BL SnTe2 | ML-r2SCAN+rVV10 (remark: this method failed a lab check) | energy per unit area required to separate the layers 0.323 J/m2
BL Li2SO3 | ML-r2SCAN+rVV10 (remark: this method failed a lab check) | energy per unit area required to separate the layers 0.253 J/m2
bilayer HfTeS | ML-r2SCAN+rVV10 (remark: this method failed a lab check) | energy per unit area required to separate the layers 0.278 J/m2
BL Cu2Br(OH)3 | ML-r2SCAN+rVV10 (remark: this method failed a lab check) | energy per unit area required to separate the layers 0.668 J/m2